ML estimates:

ML-r2SCAN+rVV10 with HSE06 band edges gives Pnma CaTiO3(010) on Pbcn Rh2S3(100) a ΔEv (CaTiO3 relative to Rh2S3) of -2.2 eV. ML-r2SCAN+D3 predicts that amorphous Al6Ge25Te6Se61S2 (at.%) (remark: a learned potential made the glass) has a formation energy E_f of -0.2 eV atom⁻¹. ML-BEEF-vdW, on RPBE's structures predicts that the (110) face of Au2ZrZn [Fm-3m] has a N adsorption energy (BEEF-vdW) of -1.4 eV. ML-r2SCAN meta-GGA predicts that ZnInGa3Ni3Sn2 [R-3] has a shear modulus of 39 GPa. ML-r2SCAN, quasi-harmonic to first order gives K5Pr4Ge4O16F [I-4] a mean linear thermal expansion coefficient at 300 K from r2SCAN of 11 ×10⁻⁶ K⁻¹. ML-DFT (PBEsol) predicts that Li2PtIn [F-43m] has a B0 of 81 GPa. ML-r2SCAN+rVV10 with HSE06 band edges predicts that Fm-3m BaTe (100) covered by Pm-3m CuAu3 (100) (remark: this method failed a lab check) has an electron Schottky barrier of 0.6 eV. ML-HSE06 hybrid DFT gives Sr replacing Au in Au2(SeO3)2(SeO4) [Cmc21] (remark: further charges may be stable) a (0/−1) thermodynamic transition level above the valence band edge of 1.1 eV. ML-HSE06 hybrid DFT predicts that InSiSbS [P-1] has an estimated band-gap energy of 0.9 eV. ML-r2SCAN+rVV10 predicts that NaRaSb [P-62m] has an electron band mass of 0.23 m₀. ML-HSE06+SOC predicts that In0.375Ga0.625As0.75P0.25/Zn0.875Mg0.125Se on Hg0.1875Zn0.8125S(110) (remark: this method failed a lab check) has a ΔEc (Zn0.875Mg0.125Se relative to In0.375Ga0.625As0.75P0.25) of 0.3 eV. ML-HSE06+SOC gives InAs/CdxMg1−xS (x = 0.75) (substrate: ZnTe(110)) (remark: this method failed a lab check) a ΔEc (Cd0.75Mg0.25S relative to InAs) of 0.4 eV. ML-HSE06+SOC predicts that AlxGa1−xN (x = 0.375)/InxAl1−xN (x = 0.125) (substrate: GaN(0001)) (remark: this method failed a lab check) has a ΔEc (In0.125Al0.875N relative to Al0.375Ga0.625N) of 0.2 eV. ML-r2SCAN meta-GGA gives TaW2C2H [Cm] a B0 of 311 GPa. ML-r2SCAN+rVV10 with HSE06 band edges predicts that Mn replacing Bi in AgBi2Se3Cl [P21/m] (remark: further charges may be stable) has a (+1/0) thermodynamic transition level above the valence band edge of 0.2 eV. ML-r2SCAN+rVV10 predicts that Cs2SnSe3 [C2/m] has an average lattice thermal conductivity κL at 300 K without isotope scattering (Boltzmann transport equation, r2SCAN) of 0.3 W/m-K. ML-r2SCAN+rVV10 with HSE06 band edges predicts that monolayer SnO on Al(100) (remark: this method failed a lab check) has an electron Schottky barrier of 1.7 eV. ML-r2SCAN meta-GGA predicts that LiCaPO4 [Pnma] (T = 300 K) has an isotopically pure lattice thermal conductivity of 3 W/m-K. ML-r2SCAN+rVV10 predicts that Pnma Ir2Si (001) on I-4 Ni3P (110) (remark: this method failed a lab check) has an interfacial work of separation of 3.3 J/m^2. ML-r2SCAN+rVV10 predicts that 1L InSe supported on Cr (100) has a work per unit area to rigidly separate the interface of 5.0 J/m^2. ML-r2SCAN meta-GGA predicts that LiSb3O4Br2 [Amm2] has an electron band mass of 0.5 m₀. ML-r2SCAN meta-GGA gives Zr3Zn3Ir3Rh5 [F-43m] an estimated band-gap energy of 0.0 eV. ML-r2SCAN with HSE06's shift gives amorphous Zr0.54Sr0.4Sc0.06O1.39N0.12 (remark: a learned potential made the glass; this method failed a lab check) an estimated Tauc gap of 4.2 eV. ML-HSE06 hybrid DFT predicts that Tm2Ti6Cr4O23 [I4122] has an optical permittivity ε_opt of 5.9.